{"compound": "Mg4Pt3Au2", "space_group": "C2/m", "method": "ML-r²SCAN", "interband ε2 (0.75 eV)": 48}
{"compound": "Ba2SrIr2", "space_group": "R-3", "method": "ML-r²SCAN", "interband ε2 (0.75 eV)": 22}
{"compound": "Zr7Ga3Se2", "space_group": "Cmmm", "method": "ML-r²SCAN", "interband ε2 (0.75 eV)": 41}
{"compound": "Mo3Co5", "space_group": "Amm2", "method": "ML-r²SCAN", "interband ε2 (0.75 eV)": 69}
{"compound": "TiMoSn", "space_group": "I4mm", "method": "ML-r²SCAN", "interband ε2 (0.75 eV)": 23}
{"compound": "Ba8Ti3AlSi12", "space_group": "Fmmm", "method": "ML-r²SCAN", "interband ε2 (0.75 eV)": 21}
{"compound": "ordered Hf5Zr0.5Ti0.5C5", "space_group": "Amm2", "method": "ML-r²SCAN", "interband ε2 (0.75 eV)": 20}
{"compound": "CoPd2", "space_group": "Fd-3m", "method": "ML-r²SCAN", "interband ε2 (0.75 eV)": 54}
{"compound": "AuGa8", "space_group": "I4/mmm", "method": "ML-r²SCAN", "interband ε2 (0.75 eV)": 133}
{"compound": "BaPd12Sn3", "space_group": "P4/mmm", "method": "ML-r²SCAN", "interband ε2 (0.75 eV)": 48}
{"compound": "ReFeAu", "space_group": "Pnma", "method": "ML-r²SCAN", "interband ε2 (0.75 eV)": 59}
{"compound": "Mg2Fe", "space_group": "Cmcm", "method": "ML-r²SCAN", "interband ε2 (0.75 eV)": 52}
{"compound": "Y2Sc20In5Bi3Te10", "space_group": "P2/m", "method": "ML-r2SCAN+rVV10", "interband ε2 (0.75 eV)": 24}
{"compound": "ZrVFeRu", "space_group": "P4mm", "method": "ML-r²SCAN", "interband ε2 (0.75 eV)": 51}
{"compound": "AgZrPd2Sn2", "space_group": "P-3m1", "method": "ML-r²SCAN", "interband ε2 (0.75 eV)": 26}
{"compound": "Ba2PdIrCs4", "space_group": "Amm2", "method": "ML-r²SCAN", "interband ε2 (0.75 eV)": 13}